Approximate values from a learned model for real and hypothetical materials.

When Tl2B2Se7 (space group C2/c) is calculated with ML-r2SCAN+rVV10 shifted to the HSE06 gap, the Abbe number is 7.4.